# A fitted model's guesses (not simulated directly)

Calculations on amorphous ScAlON (45.6 at.% Sc, 3.4 at.% Al, 6.1 at.% O and 44.9 at.% N) with ML-r2SCAN+rVV10 (remark: a learned potential made the glass) yield a modulus of elasticity of 154 GPa.
With ML-r2SCAN+rVV10, we obtain for C14H10N4O6S in P-1 an average electron effective mass of 8 m0.
With ML-r2SCAN with HSE06 band edges, we obtain for an O_P center in cubic InP in F-43m (remark: further charges may be stable) a transition level ε(0/+1) measured from the VBM of 1.1 eV.
With ML-r2SCAN+rVV10, we obtain for hexagonal Ga2Ba2I (0001) in P63/mmc a work function Φ of 3.1 eV.
Calculations on a Cd_Ag center in tetragonal CdNaAgSiTe4 in I-4 with ML-HSE (remark: further charges may be stable) yield a transition level ε(0/+1) measured from the VBM of 1.7 eV.
With ML-r2SCAN, quasi-harmonic to first order, we obtain for tetragonal Ni11Ge3PdRhSe6 in P4/mmm an average linear CTE at 300 K (r2SCAN) of 13 ppm/K.
Calculations on amorphous Ga17Si9S74 with an ML model of a learned potential yield a dens. of 2.3 g cm⁻³.
With ML-r²SCAN, we obtain for a neutral Mg vacancy in MgNiS2 in R3m (Mg-rich) a formation energy E_f of 4.2 eV.
With ML-r2SCAN+rVV10, we obtain for amorphous tungsten silicon oxide (W0.74Si0.26O2.74) (remark: a learned potential made the glass) a modulus of elasticity of 40 GPa.
Calculations on triclinic Ni2Co3B3Sb2O18 in P-1 with ML-r2SCAN+U+rVV10 yield an estimated band gap E_g of 0.5 eV.
Calculations on the GaN–a-Lu0.9In0.1O1.5 interface with ML-r2SCAN with hybrid band edges (remark: a learned potential made the glass; this method failed a lab check) yield a conduction-band edge of Lu0.9In0.1O1.5 above that of GaN of 0.6 eV.
With ML-r2SCAN+rVV10, we obtain for Be2CoTe3 in Imm2 a shear modulus μ of 33 GPa.
With ML-r²SCAN, we obtain for the BeNb/a-ZrO2 interface (remark: a learned potential made the glass) an unrelaxed work of separation of 3.4 J m-2.
With ML-vdW-DF-cx, we obtain for Mn8W3N in R3m an estimated band gap E_g of 0.0 eV.
Calculations on rhombohedral Pb7TeO13 in R3m with ML-r²SCAN yield a static ε_r of 29.
Calculations on a neutral O vacancy in LaNaO2 in R-3m (O-rich) with ML-r²SCAN yield a formation energy E_f of 6.7 eV.
With ML-r2SCAN+rVV10, we obtain for monolayer TiS3 on Cd(0001) an unrelaxed work of separation W_sep of 0.6 J m-2.
With ML-r²SCAN, we obtain for NbB on CdSe(0001) an interfacial energy σ of 1.2 J m-2.
With ML-r2SCAN+rVV10, we obtain for cubic PtLa3Cs3S8 in I4132 an average electron effective mass of 1.0 m0.
Calculations on amorphous Te-S-Si (25 at.% S and 9 at.% Si, balance Te) with ML-HSE (remark: a learned potential made the glass) yield an estimated E_g (without band tails) of 1.4 eV.
Calculations on AlCo2Ga4 in P4/mmm with ML-r²SCAN yield a B_0 of 122 GPa.
Calculations on Hf4SiN2 in Cmcm with ML-r²SCAN yield a bulk resistivity at room temperature of 58 μΩ·cm.
Calculations on orthorhombic In6AsP5 (201) in C222 with ML-r2SCAN+rVV10 yield an E_vac − E_VBM of 5.3 eV.
Calculations on tetragonal Pd11MgP2 in P4/mmm with ML-r²SCAN yield a B_0 of 170 GPa.